Predictions of a model fitted to DFT for possibly hypothetical materials:

1. cubic Si(111) on hexagonal MoS$_{2}$(0001): ML-r2SCAN+rVV10 with HSE06 band edges valence band offset E$_{v}$(Si) − E$_{v}$(MoS$_{2}$) 0.2 eV
2. rhombohedral IrF$_{3}$(10-11) on monoclinic Ba$_{3}$As$_{14}$(010): ML-r2SCAN+rVV10 with HSE06 band edges valence band offset E$_{v}$(IrF$_{3}$) − E$_{v}$(Ba$_{3}$As$_{14}$) -0.5 eV
3. cubic IrP$_{3}$(110) on rhombohedral Sb$_{2}$Te$_{3}$(0001): ML-r2SCAN+rVV10 with HSE06 band edges valence band offset E$_{v}$(IrP$_{3}$) − E$_{v}$(Sb$_{2}$Te$_{3}$) 0.7 eV
4. monoclinic CaGa$_{4}$O$_{7}$(100) on cubic SrO(100): ML-r2SCAN+rVV10 with HSE06 band edges valence band offset E$_{v}$(CaGa$_{4}$O$_{7}$) − E$_{v}$(SrO) -0.5 eV
5. tetragonal SnO(001) on tetragonal Zn$_{3}$P$_{2}$(100), lattice match 2: ML-r2SCAN+rVV10 with HSE06 band edges valence band offset E$_{v}$(SnO) − E$_{v}$(Zn$_{3}$P$_{2}$) 0.1 eV
6. cubic RbCl(100) on rhombohedral Ba$_{3}$As$_{2}$O$_{8}$(01-15): ML-r2SCAN+rVV10 with HSE06 band edges valence band offset E$_{v}$(RbCl) − E$_{v}$(Ba$_{3}$As$_{2}$O$_{8}$) 0.1 eV
7. Fd-3m Ge(111) on I41/amd SrCu2O2(101), fit 2: ML-r2SCAN+rVV10 with HSE06 band edges valence band offset E$_{v}$(Ge) − E$_{v}$(SrCu$_{2}$O$_{2}$) 1.4 eV
8. cubic NaCl(100) on monoclinic Cu$_{2}$SiS$_{3}$(010): ML-r2SCAN+rVV10 with HSE06 band edges valence band offset E$_{v}$(NaCl) − E$_{v}$(Cu$_{2}$SiS$_{3}$) -3.0 eV
9. C2/c CaGa4O7(20-1) on I23 Bi12SiO20(100): ML-r2SCAN+rVV10 with HSE06 band edges valence band offset E$_{v}$(CaGa$_{4}$O$_{7}$) − E$_{v}$(Bi$_{12}$SiO$_{20}$) -0.7 eV
10. rhombohedral ZnTiO$_{3}$(0001) on monoclinic InGa$_{3}$N$_{4}$(010) [wurtzite (11-20)]: ML-r2SCAN+rVV10 with HSE06 band edges valence band offset E$_{v}$(ZnTiO$_{3}$) − E$_{v}$(InGa$_{3}$N$_{4}$) -1.8 eV
11. Fm-3m NaI(100) on I-43d Sc4C3(110): ML-r2SCAN+rVV10 with HSE06 band edges valence band offset E$_{v}$(NaI) − E$_{v}$(Sc$_{4}$C$_{3}$) -3.6 eV
12. hexagonal ZnO(10-10) on tetragonal CuGaS$_{2}$(101), lattice match 2: ML-r2SCAN+rVV10 with HSE06 band edges valence band offset E$_{v}$(ZnO) − E$_{v}$(CuGaS$_{2}$) -1.5 eV
13. cubic CeO$_{2}$(110) on rhombohedral CdCN$_{2}$(11-20): ML-r2SCAN+rVV10 with HSE06 band edges valence band offset E$_{v}$(CeO$_{2}$) − E$_{v}$(CdCN$_{2}$) -1.6 eV
14. P212121 BaSiO3(001) on F-43m TiNiSn(100): ML-r2SCAN+rVV10 with HSE06 band edges valence band offset E$_{v}$(BaSiO$_{3}$) − E$_{v}$(TiNiSn) -3.9 eV
15. Fd-3m Mg2GeO4(111) on P63/mmc WSe2(0001): ML-r2SCAN+rVV10 with HSE06 band edges valence band offset E$_{v}$(Mg$_{2}$GeO$_{4}$) − E$_{v}$(WSe$_{2}$) -2.6 eV
16. trigonal MgO$_{2}$H$_{2}$(0001) on orthorhombic LiC(112), lattice match 4: ML-r2SCAN+rVV10 with HSE06 band edges valence band offset E$_{v}$(MgO$_{2}$H$_{2}$) − E$_{v}$(LiC) 0.0 eV